Machine-learning estimates, not calculations

- monoclinic HfO2 (P21/c), nearest-neighbour pair of substitutional C on the O site and the Fe interstitial: ML-estimated HSE06 (remark: shallow levels aren't counted) transition level above valence band (-1/-2) 4.45 eV
- α-Al2O3, one Ga atom in place of a host Al atom immediately neighbouring the N_O substitutional defect: ML-predicted HSE06 neutral binding energy 0.15 eV
- monoclinic ZrO2 (P21/c), W_Zr-N_i pair: surrogate HSE06 complex binding energy for total charge -1 1.01 eV
- 4H-SiC (P63mc), interstitial F atom immediately neighbouring Sr substituting for C: surrogate HSE06 (remark: shallow levels aren't counted) thermodynamic charge transition level (-2/-3) from the valence band 2.99 eV